Estimates from a network trained on simulations for known or invented materials (not calculations):

[ML-HSE06+SOC] cadmium telluride/Cd₀.₉₃₇₅Hg₀.₀₆₂₅Se on InP(001) (remark: this method failed a lab check): barrier height for electrons going from the first layer to the second layer = -0.80 eV
[ML-HSE06+SOC] gallium antimonide/In₀.₅Al₀.₅As₀.₈₇₅Sb₀.₁₂₅ on InP(001) (remark: this method failed a lab check): barrier height for electrons going from the first layer to the second layer = -0.41 eV
[ML-HSE06+SOC] Ge₀.₅₃₁₂₅Si₀.₄₆₈₇₅/Ge₀.₀₆₂₅Si₀.₉₃₇₅ on GaAs(110) (remark: this method failed a lab check): barrier height for electrons going from the first layer to the second layer = -0.29 eV
[ML-HSE06+SOC] indium arsenide/GaSb₀.₆₈₇₅As₀.₃₁₂₅ on GaAs(001) (remark: this method failed a lab check): barrier height for electrons going from the first layer to the second layer = 0.79 eV
[ML-HSE06+SOC] MgSe₀.₈₁₂₅S₀.₁₈₇₅/CdSe₀.₉₃₇₅S₀.₀₆₂₅ on InP(001) (remark: this method failed a lab check): barrier height for electrons going from the first layer to the second layer = -1.32 eV
[ML-HSE06+SOC] Al₀.₉₃₇₅Ga₀.₀₆₂₅P₀.₇₅Sb₀.₂₅/aluminum phosphide on Si₀.₇₅Ge₀.₂₅(001) (remark: this method failed a lab check): barrier height for electrons going from the first layer to the second layer = -0.16 eV
[ML-HSE06+SOC] Ga₀.₂₅In₀.₇₅As/Al₀.₆₈₇₅Ga₀.₃₁₂₅As₀.₆₈₇₅Sb₀.₃₁₂₅ on GaAs(001) (remark: this method failed a lab check): barrier height for electrons going from the first layer to the second layer = 0.78 eV
[ML-HSE06+SOC] aluminum arsenide/GaSb₀.₃₇₅As₀.₆₂₅ on InP(001) (remark: this method failed a lab check): barrier height for electrons going from the first layer to the second layer = -0.21 eV
[ML-HSE06+SOC] Sn₀.₀₆₂₅Ge₀.₉₃₇₅/silicon on Ge(001) (remark: this method failed a lab check): barrier height for electrons going from the first layer to the second layer = -0.74 eV
[ML-HSE06+SOC] Si₀.₁₂₅Ge₀.₈₄₃₇₅Sn₀.₀₃₁₂₅/In₀.₅Al₀.₅As₀.₃₇₅P₀.₆₂₅ on InP(001) (remark: this method failed a lab check): barrier height for electrons going from the first layer to the second layer = 0.51 eV
[ML-HSE06+SOC] Zn₀.₈₇₅Cd₀.₁₂₅O/Ga₀.₈₁₂₅Al₀.₁₈₇₅N on GaN(10−10) (remark: this method failed a lab check): barrier height for electrons going from the first layer to the second layer = 0.83 eV
[ML-HSE06+SOC] Al₀.₅In₀.₅As/aluminum arsenide on In₀.₅₆₂₅Ga₀.₄₃₇₅As(001) (remark: this method failed a lab check): barrier height for electrons going from the first layer to the second layer = 0.09 eV
[ML-HSE06+SOC] GaP₀.₁₂₅As₀.₈₇₅/GaP₀.₀₆₂₅As₀.₉₃₇₅ on In₀.₂₅Ga₀.₇₅P(001) (remark: this method failed a lab check): barrier height for electrons going from the first layer to the second layer = -0.04 eV
[ML-HSE06+SOC] gallium antimonide/Cd₀.₆₈₇₅Mg₀.₃₁₂₅Se₀.₁₂₅Te₀.₈₇₅ on GaAs₀.₀₆₂₅P₀.₉₃₇₅(001) (remark: this method failed a lab check): barrier height for electrons going from the first layer to the second layer = -0.35 eV
[ML-HSE06+SOC] gallium arsenide/In₀.₄₃₇₅Al₀.₅₆₂₅As₀.₁₈₇₅P₀.₈₁₂₅ on Ge(110) (remark: this method failed a lab check): barrier height for electrons going from the first layer to the second layer = 0.09 eV
[ML-HSE06+SOC] Ga₀.₈₁₂₅Al₀.₁₈₇₅As/Ga₀.₈₇₅Al₀.₁₂₅P on AlAs₀.₄₃₇₅P₀.₅₆₂₅(001) (remark: this method failed a lab check): barrier height for electrons going from the first layer to the second layer = -0.16 eV
[ML-HSE06+SOC] Al₀.₀₆₂₅Ga₀.₉₃₇₅As₀.₄₃₇₅Sb₀.₅₆₂₅/germanium on Si₀.₈₇₅Sn₀.₁₂₅(110) (remark: this method failed a lab check): barrier height for electrons going from the first layer to the second layer = -0.06 eV
[ML-HSE06+SOC] In₀.₅₆₂₅Al₀.₀₆₂₅Ga₀.₃₇₅As/zinc telluride on InP(001) (remark: this method failed a lab check): barrier height for electrons going from the first layer to the second layer = 1.36 eV
[ML-HSE06+SOC] indium arsenide/Cd₀.₈₁₂₅Hg₀.₁₈₇₅Se on GaSb(001) (remark: this method failed a lab check): barrier height for electrons going from the first layer to the second layer = 0.12 eV
[ML-HSE06+SOC] Al0.125Ga0.875As0.75Sb0.25/In0.625Ga0.375As0.625P0.375 on InP(001) (remark: this method failed a lab check): barrier height for electrons going from the first layer to the second layer = -0.27 eV
[ML-HSE06+SOC] Ge₀.₈₇₅Si₀.₁₂₅/GaAs₀.₀₆₂₅P₀.₈₁₂₅Sb₀.₁₂₅ on Si(001) (remark: this method failed a lab check): barrier height for electrons going from the first layer to the second layer = 0.11 eV
[ML-HSE06+SOC] In0.8125Ga0.1875As0.875Sb0.125/In0.6875Ga0.3125As0.6875P0.3125 on InAs0.8125P0.1875(001) (remark: this method failed a lab check): barrier height for electrons going from the first layer to the second layer = 0.14 eV
[ML-HSE06+SOC] Ga₀.₈₁₂₅In₀.₁₈₇₅As/gallium phosphide on GaAs(001) (remark: this method failed a lab check): barrier height for electrons going from the first layer to the second layer = 0.21 eV
[ML-HSE06+SOC] In₀.₅Ga₀.₅As₀.₈₁₂₅P₀.₁₈₇₅/In₀.₁₈₇₅Ga₀.₈₁₂₅As₀.₅Sb₀.₅ on Al₀.₅₆₂₅Ga₀.₄₃₇₅Sb(110) (remark: this method failed a lab check): barrier height for electrons going from the first layer to the second layer = 0.32 eV